Machine-learned estimates follow: all values approximate what the named method would give, and none is a calculation or measurement. Some random noise has been added.

Result for Sn(100) in contact with AlF3(01-12) across an interface containing fluorine at a dose of 6.2e14 cm^-2 (remark: this method failed a lab check: a work of adhesion's change between two substrates), ML-predicted r²SCAN+rVV10 level, relaxed work of separation: 1.0 J/m^2.
The ML-predicted r²SCAN result for the work of separation after relaxation of a film of CoAl(110) on V-terminated VB2(0001) with 0.62 ML of hydrogen at the interface (remark: not checked against measurements) is 2.6 J/m^2.
The ML-predicted r²SCAN+rVV10 data give the work of separation for the Ta(110)/Al-terminated Ti2AlN(0001) junction incorporating 0.40 ML of oxygen (remark: this method has passed no lab check, and failed one on pairs that react) as about 2.5 J/m^2.
[ML-predicted r²SCAN+rVV10] The interfacial work of separation (both surfaces relaxed, impurity retained by the one that binds it more strongly) for Tl(0001)/MoB2(01-12) with 1 ML of chlorine between film and substrate (remark: this method has passed no lab check, and failed one on pairs that react) is about 1.0 J/m^2.
In this work, the film-substrate work of separation (including relaxation, with the impurity remaining on the surface where it is more stable) for Ni2Si(210) coated with NiAl(110), with boron at a coverage of 2/3 ML at the boundary (remark: this method has passed no lab check, and failed one on pairs that react) at the ML-predicted r²SCAN+rVV10 level is about 3.42 J/m^2.
ML-predicted r²SCAN+rVV10 puts the work of separation after relaxation for the Pd(111)-on-MoB2(10-14) interface carrying sulfur impurities at 2.9e14 cm⁻² (remark: this method has passed no lab check, and failed one on pairs that react) at 3.22 J/m^2.
ML-predicted r²SCAN+rVV10 | the Bi(0001)/C49-type TiSi2(010) junction incorporating carbon at an areal density of 10.6 nm^-2 (remark: this method has passed no lab check, and failed one on pairs that react) | work of adhesion (energy per area to part the interface into relaxed surfaces, leaving the impurity where the energy is lower) | 0.6 J/m^2
Our ML-predicted r²SCAN+rVV10 estimate of the relaxed interfacial work of separation for the interface between Au(001) and TiN(001) containing a sheet density of 6.2e14 fluorine atoms per cm² (remark: this method has passed no lab check, and failed one on pairs that react) is about 0.5 J/m^2.
The entry for In(101) on N-terminated tungsten carbide-type TaN(0001) with 7.5 atoms/nm² of fluorine where the two meet (remark: not checked against measurements) records the ML-predicted r²SCAN work of separation (relaxed separated slabs minus the joined interface, per unit area, with the impurity on its preferred side) as about 1.4 J/m^2.
The ML-predicted r²SCAN value of the work of separation after relaxation for a film of Pt(111) on Li2O(111) with boron at a coverage of 0.89 ML at the interface (remark: not checked against measurements) is 1.23 J/m^2.
The work of separation (relaxed, with the impurity staying on whichever surface gives the lower energy) that ML-predicted r²SCAN+rVV10 assigns to La(001) on Nb2C(01-11) with a sheet density of 7.5e14 hydrogen atoms per cm² between them (remark: this method has passed no lab check, and failed one on pairs that react) is 2.3 J/m^2.
Going by ML-predicted r²SCAN, the impurity-modified work of separation for a layer of Ni(001) on a substrate of MgGa2O4(001) with 7.9 boron atoms per square nanometre sandwiched between them (remark: not checked against measurements) should be 1.7 J/m^2.
Here the impurity-modified work of separation for the In(101)/TiSi-terminated Ti5Si3(10-11) interface after the addition of a sheet density of 2.5e14 zirconium atoms per cm² (remark: not checked against measurements) is given by ML-predicted r²SCAN as 2.26 J/m^2.
Q: What is the ML-predicted r²SCAN+rVV10 work of separation for an overlayer of W(110) on Sr-terminated SrVO3(001) with 2.3 atoms of chlorine per square nanometre at the buried interface (remark: this method has passed no lab check, and failed one on pairs that react)? A: 0.70 J/m^2.
The entry for an interface holding oxygen at a dose of 4.5e14 cm^-2 between Nb(110) and LiF(110) (remark: this method failed a lab check: a work of adhesion's change between two substrates) records the ML-predicted r²SCAN+rVV10 relaxed interfacial work of separation as 0.8 J/m^2.
[ML-predicted r²SCAN+rVV10] The relaxed work of adhesion for Pt(001) deposited over 7.5e14 chromium atoms per square centimetre on Pd2Si(11-21) (remark: this method has passed no lab check, and failed one on pairs that react) is 3.53 J/m^2.
